Estimates for ideal, clean interfaces

## Pm-3n Mo3Ga(110) on I4/mmm NbGa3(101)
estimated r²SCAN+rVV10 results
work of separation: 4.54 J/m²

## SrTl(111) on a V3Ge(111) substrate
estimated r²SCAN+rVV10 results
work of separation: 2.14 J/m²

## NdSb(100) on a β-Co(111) substrate
estimated r²SCAN+rVV10 results
work of separation: 2.3 J/m²

## MgSiN2(120) on a ZnRh2O4(111) substrate
estimated r²SCAN+rVV10 results
work of separation: 2.89 J/m²

## HgPo(100) on a Pd16S7(110) substrate
estimated r²SCAN+rVV10 results
work of separation: 1.87 J/m²

## Y2BiO2(103) on a Pt2Si(100) substrate
estimated r²SCAN+rVV10 results
work of separation: 1.79 J/m²

## Ce(111) on MoO3(100) (molybdite structure)
estimated r²SCAN+rVV10 results
remark: this method failed a lab check: a work of adhesion's change between two substrates
work of separation: 4.77 J/m²

## Fm-3m TiN(100) on Cmcm HfSi2(001)
estimated r²SCAN+rVV10 results
work of separation: 1.7 J/m²

## Ir(110) on an IrO2(100) substrate
estimated r²SCAN+rVV10 results
work of separation: 3.23 J/m²

## Ca(100) on a La4Ti3O12(10-14) substrate
estimated r²SCAN+rVV10 results
remark: this method failed a lab check: work of separation
work of separation: 1.38 J/m²

## body-centered cubic W(110) on a CuBr(110) substrate
estimated r²SCAN+rVV10 results
remark: this method failed a lab check: work of separation
work of separation: 1.85 J/m²

## Pnma ScAlO3(100) on I23 Bi12SiO20(110)
estimated r²SCAN+rVV10 results
work of separation: 1.24 J/m²